Estimates, from a fitted model

Columns: ML-estimated volume per atom [Å^3]; ML-estimated formation enthalpy [eV/at.]; ML-estimated bulk modulus [GPa]
YbGe0.25P0.75Pt 18.21, -1.25, 133
SbAs0.92P0.08O5 13.59, -1.53, 73
In54Ag17 23.5, -0.04, 49.2
AuBi2Pt 23.4, -0.23, 96
Ca2P3H3PbO9 12.61, -2.20, 52
BPN2 10.29, -0.57, 126
V4GeTe4S4 21.3, -0.73, 57
Li7V2HS9 20.0, -1.15, 21.8
BaTl2GeTe4 34.1, -0.67, 20.8
Cd2Ag2S3O12 13.08, -1.40, 55
BaSr2MgSi2O8 13.11, -3.37, 106
Na10Li4CrSe2O8 15.05, -1.74, 43.4
CoH5C10O2F4 11.68, -0.59, 12.7
Te4As2O5F12 15.54, -1.86, 21.3
AlCuH3C5NBr8 22.0, -0.32, 9.6
K3YP2S8 [P21/c, No. 14] 26.1, -1.26, 20.6
Ba2ZnH6 15.14, -0.48, 30.1
Rb2Zr7Br18 29.0, -1.67, 20.5
O11Ta2Tl4 12.98, -1.73, 159
InH2S4C6Cl4O2 18.86, -0.31, 9.3
Rb7SeIn3As5 35.6, -0.65, 20.2
NaC6OF5 12.34, -1.08, 14.6
Cs2GeP2 34.1, -0.52, 18.0
Mo2Zn3TePb3O14 [P321, No. 150] 15.18, -1.66, 49.0
Mn2GaTc 13.72, -0.22, 139
CrAg3 [I4/mmm, No. 139] 16.87, 0.12, 90
Sr3In2WO9 13.40, -2.63, 144
Li11Au10 15.18, -0.47, 66
KTaO4 15.53, -2.30, 59
Zn5N4 11.58, 0.00, 143
Ba3NiS6 25.7, -1.58, 41.6
Sc5P3 18.88, -1.39, 99